Estimates, from a fitted model

Columns: ML-estimated band gap [eV]; ML-estimated point of fusion [kelvins]; ML-estimated coefficient of thermal conductivity [W/m·K]; ML-estimated incompressibility [GPa]; ML-estimated θ_D [K]
BiSCl$_{0.48}$I$_{0.52}$ = 1.67 814 0.69 26.5 148
Tl2Sb8Se3 = 0.62 736 0.64 32.8 168
Ge$_{0.15}$Si$_{0.85}$C = 2.85 2559 123 218 1021
MnGeTe6As6 = 0.62 741 0.80 39.0 199
AlRbCl$_{4}$ = 7.31 552 0.77 11.0 166
Zn0.2Hg0.8S = 1.10 1148 0.89 60 180
BaNb2V2O11 = 2.09 1617 2.17 63 378
Ba$_{1.9}$Sr$_{0.1}$WO$_{5}$ = 3.88 1858 1.49 86 316
La$_{2}$Ge$_{1.98}$Si$_{0.02}$Se$_{7}$ = 1.60 1234 0.80 41.5 207
S$_{4}$P$_{3}$ = 3.09 575 2.80 12.3 216
Tl$_{2}$In$_{0.9}$Pb$_{0.1}$GaSe$_{4}$ = 1.57 992 0.422 26.5 155
Mn$_{0.62}$Pd$_{0.38}$CN$_{2}$ = 2.55 1183 6.4 70 357
LaTaS$_{0.15}$N$_{1.85}$O = 1.98 2147 2.77 181 417
Mn$_{2}$GeSbSe$_{2}$N$_{3}$ = 1.60 1218 3.22 64 298
TiOF = 1.49 1735 3.23 125 527
Cu0.54Ga1.65S2.46 = 2.46 1422 3.58 72 337
Ga$_{2}$CsCl$_{7}$ = 5.95 470 0.70 10.4 148
Ba$_{3}$In$_{2}$As$_{4}$O$_{16}$ = 3.55 1544 2.14 65 332
WSe1.5Te0.5 = 1.43 1569 14.6 50 214
Al0.08Si0.92 = 0.86 1245 20.8 89 560
Be$_{0.25}$Hg$_{0.75}$S (space group F$\bar{4}$3m) = 1.45 1192 1.07 67 206
SnLiScO$_{4}$ = 4.92 1919 5.8 130 542
SnGe3Br16 = 3.23 354 0.61 8.7 116
BeTl$_{2}$GeS$_{4}$ = 2.48 1013 0.81 32.8 192
In10Pb6O21 = 2.79 1529 2.69 115 272
Ta$_{2}$Sr$_{2}$ScLiO$_{9}$ = 4.52 2099 1.66 132 457
K$_{0.96}$Cs$_{0.04}$I = 5.99 924 1.96 12.0 126
CdCu$_{2}$GeSe$_{0.6}$S$_{3.4}$ = 1.88 1202 1.57 75 281
RbHg0.94Mg0.06SbSe3 = 1.67 789 0.361 19.5 132
SrGa$_{0.03}$Al$_{0.97}$SiH = 0.63 1099 4.17 48.0 404
ErNb$_{0.9}$Ta$_{0.1}$O$_{4}$ = 4.82 2057 2.60 179 431
GaBaSb$_{2}$S$_{6}$ = 2.25 1055 0.72 29.8 216